At the ML-r2SCAN+rVV10 with HSE06 band edges level, a Cr(110) coating on GeO2(0001) (quartz type) shows an electron Schottky barrier of 0.9 eV. According to ML-PBEsol, Cs2ScFe3Ge2 [P-62m] has a bulk elastic modulus of 31 GPa. At the ML-r2SCAN level, the (Rh_Ti + Ti_Rh) defect complex in Rh2TiPb [Fm-3m] (charge: 0) shows a site-exchange energy for two neighboring atoms of 1.1 eV. According to ML-HSE06 + SOC, GaAsSb (75% Sb)/HgZnSe (37.5% Hg), (110) orientation, at the in-plane lattice constant of GaSb (remark: this method failed a lab check) has a band offset CBM(Hg0.375Zn0.625Se) − CBM(GaAs0.25Sb0.75) of -0.6 eV. According to ML-r2SCAN+rVV10 with HSE06 band edges, Pnma SrH2(001) on P63/mmc MoS2(0001) has a band offset VBM(SrH2) − VBM(MoS2) of 0.3 eV. According to ML-r2SCAN+rVV10, LiTaW2Se6 [P-42m] (temperature: 300) has an average lattice thermal conductivity κL at 300 K without isotope scattering (Boltzmann transport equation, r2SCAN) of 11 W/(m·K). At the ML-r2SCAN+rVV10 level, KCrAs2Se4S3 [C2/m] shows an enthalpy of formation of -0.5 eV atom⁻¹. According to ML-r2SCAN, the a-SiO2/a-HfO2 interface with Tc–Mo oxide interlayer (cation ratio 75:25) (remark: a learned potential made the glass; this method failed a lab check; the HfO2 is largely crystalline) has a ΔVT of -0.21 V. According to ML-r2SCAN, a-ZrO2-Al2O3-BaO (27.4 mol% Al2O3 and 10.2 mol% BaO, balance ZrO2) (remark: a learned potential made the glass) has a zero-frequency dielectric constant of 16. At the ML-HSE06 + SOC level, InAs0.375P0.625/AlAs on InP(110) (remark: this method failed a lab check) shows a band offset CBM(AlAs) − CBM(InAs0.375P0.625) of 0.6 eV. At the ML-r2SCAN+rVV10 with HSE06 band edges level, orthorhombic BeSiN2(010) contacted by cubic TiN(100), coincidence cell 3 (remark: this method failed a lab check) shows an electron Schottky barrier of 3.3 eV. At the ML-r2SCAN level, Hf5Si3 on InAlAs2(110) shows an interfacial energy of 0.7 J m⁻².